Estimated by a model fitted to DFT

estimated HSE06 run on θ-Al2O3, nearest-neighbour configuration of a single Fe interstitial and Hf occupying one Al site finished: binding energy in the neutral charge state = 0.8 eV
ML-estimated r2SCAN run on SiC, Sn_C with a neighbouring V_C in the -1 charge state, 3C finished: migration energy = 5.52 eV
surrogate HSE06 run on silicon, Ag on Si's site next to Ag on Si's site finished: Fermi-level-dependent binding energy at the conduction band's bottom = 1.51 eV
ML-HSE06 run on alpha-quartz SiO2 [P3221], Be on Si's site next to Ge on Si's site finished: binding energy for Be_Si(-1) + Ge_Si(0) → Be_Si–Ge_Si(-1) = 0.15 eV
ML-predicted HSE06 run on MgO [Fm-3m], nearest-neighbor pair of zirconium at a magnesium site and substitutional fluorine on the oxygen sublattice (remark: shallow levels aren't counted) finished: transition level above valence band (+3/+2) = 4.09 eV
ML-estimated HSE06 run on monoclinic ZrO2 [P21/c], Ta_Zr-Mn_i pair finished: binding energy of the complex formed via Ta_Zr(0) + Mn_i(0) → Ta_Zr–Mn_i(0) = 0.49 eV
ML-estimated HSE06 run on Hf0.5Zr0.5O2 in hafnia's polar orthorhombic form, with Hf and Zr in alternate (001) planes, nearest-neighbour configuration of a single C atom replacing O and one S atom in place of a host O atom (remark: shallow levels aren't counted) finished: +8/+6 level, VBM-referenced = 1.16 eV
estimated HSE06 run on monoclinic HfO2 [P21/c], Mn atom at an interstitial site beside a vacant O site finished: binding energy with pair and constituents neutral = 1.24 eV
ML-predicted HSE06 run on wurtzite AlN, 1NN complex of Cl at a site normally held by N with one Ge atom in place of a host Al atom (remark: shallow levels aren't counted) finished: +1/-1 level, VBM-referenced = 5.11 eV
estimated HSE06 run on β-Ga2O3, Sc at a Ga site paired with an O atom at an interstitial site (remark: shallow levels aren't counted) finished: +1/0 ionization level above the VBM = 1.38 eV
ML-HSE06 run on wurtzite GaN, substitutional Nb on the Ga sublattice diffusing with a Ga vacancy carrying total charge -2 finished: kinetic barrier to long-range diffusion = 2.64 eV
ML-predicted HSE06 run on diamond-cubic Ge, F substituting for Ge as a nearest neighbour of the Y-on-Ge substitution finished: binding energy (positive if they attract) (F_Ge(-1) + Y_Ge(-1) → F_Ge–Y_Ge(-2)) = 1.75 eV
surrogate HSE06 run on diamond, P_C-Mn_i complex finished: complex binding energy for total charge +1 = 0.77 eV
ML-estimated HSE06 run on rhombohedral LaAlO3 [R-3c], complex of Mn on the La site and an Al interstitial finished: neutral complex dissociation energy = 6.07 eV
ML-HSE06 run on bixbyite In2O3, Mo_In-Sc_In complex (remark: shallow levels aren't counted) finished: CBM-referenced depth of ε(+3/+2) = 0.96 eV
ML-predicted HSE06 run on HfSiO4 [I41/amd], one P atom in place of a host Si atom directly beside the La-on-Si substitution (remark: shallow levels aren't counted) finished: +1/0 thermodynamic level (from VBM) = 1.21 eV
surrogate HSE06 run on In0.5Ga0.5As, with In and Ga in alternate (001) planes (the real alloy is mostly random), first-neighbour pair formed by one C atom in an interstitial position and the Ti_Ga substitutional defect finished: charge-neutral pair binding energy = 0.41 eV